Surrogate-model predictions for known or invented materials:

Within ML-DFT-r2SCAN, a dilute Hf solute in Ir (Fm-3m) is found to have a solution enthalpy referenced to the pure solute element of -2.50 eV.

VCr8Cu7Ni7Ge16Pt (Pmm2) was studied in ML-DFT-r2SCAN, where its enthalpy of formation equals -0.14 eV per atom.

Within ML-DFT-r2SCAN, the a-HfO2–largely disordered LaSn interface, with 4.5 interfacial O atoms per nm² (remark: a learned potential made the glass) is found to have a work of adhesion W_ad for rigid separation of 3.25 J/m2.

PdGa5 on a ZnO(0001) substrate was studied in ML-DFT-r2SCAN, where its interfacial energy γ equals 0.46 J/m2.

Rb2KVS4 (Fddd) was studied in ML-r2SCAN+rVV10, where its m_h* equals 2.16 m_0.

Within ML-DFT-r2SCAN, the (001) face of Ti3PdAl4 (P4/mmm) is found to have an electron work function of 4.30 eV.

Within ML-DFT-HSE06, CLaNS (R3m) is found to have an electronic contribution to the dielectric constant of 4.67.

amorphous Si39Zn31Al19Ge11 oxide was studied in ML-DFT-r2SCAN (remark: a learned potential made the glass), where its static dielectric constant equals 7.17.